Estimates for ideal, clean interfaces

compound	theory	remark	work of separation W_sep [J/m2]
PdGa(100)/Nd2O2S(0001) interface	ML-predicted r²SCAN+rVV10	this method failed a lab check: work of separation	0.96
TmIn3(100)/Nb3Se4(10-10) interface	ML-predicted r²SCAN+rVV10	-	1.45
Fm-3m PtSn2(111) on P-3m1 Pr2O3(0001)	ML-predicted r²SCAN+rVV10	this method failed a lab check: work of separation	0.74
Ni3S2(10-11)/Cu2CdGeSe4(001) interface	ML-predicted r²SCAN+rVV10	this method failed a lab check: work of separation	0.98
AgCoO2(0001)/ZnSnF6(01-12) interface	ML-predicted r²SCAN+rVV10	-	0.59
Ni3Si(100)/CaGeN2(001) interface	ML-predicted r²SCAN+rVV10	this method failed a lab check: work of separation	3
ThSe(100)/YRh2(100) interface	ML-predicted r²SCAN+rVV10	-	2.63
HfSiS(001)/Ag(110) interface	ML-predicted r²SCAN+rVV10	-	0.88
Cu3TaTe4(110)/BaZnF4(010) interface	ML-predicted r²SCAN+rVV10	-	0.39
Nb2Se3(10-1)/LaScO3(001) interface	ML-predicted r²SCAN+rVV10	this method failed a lab check: work of separation	0.92
V3Sb(110)/Ba2Nb5O9(001) interface	ML-predicted r²SCAN+rVV10	-	3.08
I4/mcm Mo5Si3(100) on Fm-3m NaF(100)	ML-predicted r²SCAN+rVV10	this method failed a lab check: work of separation	0.65